These notes report only estimates from a machine-learned model of what the named methods would give, not calculations or measurements. Some random noise has been added.

The predicted work of separation for an interface holding 0.92 ML of magnesium between Au(111) and Nb-terminated NbB2(0001) (aluminium diboride type) (remark: this method has passed no lab check, and failed one on pairs that react), using ML-predicted r2SCAN+rVV10, is about 3.36 J/m².
The ML-predicted r2SCAN functional places the interfacial work of separation (both surfaces relaxed, impurity retained by the one that binds it more strongly) for a layer of Al(111) on a substrate of SrF2(110) (fluorite type) with 12.8 atoms/nm² of nitrogen sandwiched between them (remark: not checked against measurements) at 0.3 J/m².
In this work, the work of separation after relaxation for Ni(001) on PtCoO2(01-12) (delafossite type) with an amount of fluorine equivalent to 0.45 ML trapped beneath the film (remark: not checked against measurements) at the ML-predicted r2SCAN level is 0.89 J/m².
Using ML-predicted r2SCAN, we find that the work of separation (relaxed separated slabs minus the joined interface, per unit area, with the impurity on its preferred side) for the Au(111)/Nb-terminated NbB2(0001) (aluminium diboride type) stack with nitrogen at 1/4 monolayer coverage between the layers (remark: not checked against measurements) is 2.0 J/m².
